Estimates, from a fitted model

# ML-estimated Young modulus [GPa]; ML-estimated shear modulus [GPa]
LaGa0.52Si1.48 is 119 46.6
SbZr is 140 54
V0.7Nb0.3N0.99 is 394 157
OP2Si2 is 79 32.5
C5Ca8Mg3N14 is 78 30.7
BaNiSb3 [I4mm] is 76 29.0
Zn0.7Sn0.3 is 74 28.0
C5HfMoScTaV is 429 178
GdAl0.73Si1.27 is 131 54
TiC0.873N0.027 is 458 193
O7Pr2Pt2 is 207 80
Fe2.37Ge1.63N0.95 is 186 71
Er0.5Eu1.5Ni0.95Si2.95 is 131 54
Mg1.98Li0.02Ge0.5Sn0.5 is 86 38.5
Eu5SiBr6O4 [C2/c] is 51 19.9
Ba0.92Ni4Sn5.6Sb6.4 is 115 45.4
Ba2BiS5Tm is 65 26.3
Pd4Zr3 is 96 32.4
B2Co is 343 136
KMoO6P [P21] is 65 25.9
ZrTiWC3 is 470 196
HgInRbSe3 is 29.3 11.2
Sc2Si2Sr is 111 45.9
Al0.7Ti0.3N is 406 162